Every entry in this file is a machine-learned estimate of what the listed functional would return, not a calculated or measured result. Some random noise has been added.

In surrogate r2SCAN, the segregation energy per dopant atom associated with the Na interstitial at the Si(001) face beneath a layer of Zr5Te4 (remark: an idealized interface) is about -1.9 eV.
System: Sb occupying one O site next to the O interstitial in Sc2O3 (remark: all defects neutral); functional: surrogate HSE06; pairwise binding energy: about 3.63 eV.
As for the Cr(110)/La2O3(0001) (A-type sesquioxide structure) boundary decorated with 4.7 atoms of B per square nanometre (remark: not checked against measurements), the interfacial work of separation with surrogate r2SCAN comes out at 1.6 J/m2.
In surrogate HSE06, the neutral-pair binding energy associated with Cu on a host lattice site next to an extra Nb atom between lattice sites in silicon is 2.3 eV.
If you need the binding energy for the nearest-neighbour configuration of one Nb atom in place of a host Hf atom and one Te atom in place of a host O atom in HfSiO4 (remark: all defects neutral), surrogate HSE06 gives 0.3 eV.
Next is a single F adatom and one Al atom adsorbed on the sheet in adjacent positions in the monolayer WSe2 lattice, where surrogate HSE06 puts the pairing energy (isolated neutral defects minus neutral pair, positive if bound) at about 4.1 eV.
Result for an interstitial Nb atom adjacent to H on the Ge sublattice in Ge (Fd-3m), surrogate HSE06 level, binding energy (energy released when two neutral defects form a neutral pair): 2.6 eV.
The surrogate HSE06 pair stabilization energy (energy saved by combining two neutral defects into a neutral complex) for a pair of adjacent defects in θ-Al2O3 comprising La at a site normally held by Al and Te occupying one O site is about -0.5 eV.
Surrogate r2SCAN predicts the relaxed separation energy per unit area for Ti-ended Ti5Si3(10-11) (Mn5Si3 structure) coated with Ir(111), with an amount of P equivalent to 0.58 ML at the boundary (remark: not checked against measurements) to be about 2.75 J/m2.
Surrogate r2SCAN predicts the work of separation after relaxation for an overlayer of Au(111) on C40-type TaSi2(11-21) with 1.3e15 B atoms per square centimetre at the buried interface (remark: not checked against measurements) to be about 1.3 J/m2.
In this work, the pairing energy (isolated neutral defects minus neutral pair, positive if bound) for the Ni-on-Ge substitution with a single Ru interstitial as its nearest neighbour in SiGe (F-43m) at the surrogate HSE06 level is 1.5 eV.
If you need the film-substrate work of separation (including relaxation, with the impurity remaining on the surface where it is more stable) for CuZn(110) deposited over B at an areal density of 6.1 nm^-2 on N-ended TaN(0001) (tungsten carbide structure) (remark: not checked against measurements), surrogate r2SCAN gives about 1.3 J/m2.
Using surrogate HSE06, we find that the neutral-pair binding energy for the nearest-neighbour configuration of vanadium at an interstitial site and Ga on the B sublattice in BN (F-43m) is 1.1 eV.
Note on the As_Si substitutional defect placed at the VN-on-Si(111) interface (remark: an idealized interface): interfacial segregation energy (energy at the preferred interface site, taking the semiconductor interior as zero) with surrogate r2SCAN is -0.6 eV.
With exchange and correlation described by surrogate r2SCAN, the segregation energy per dopant atom for the amorphous Al0.5Ca0.5O0.91N0.23/Si3Ge(001) heterointerface hosting the S-on-Si substitution (remark: an idealized interface; a learned potential made the glass) is -1.1 eV.
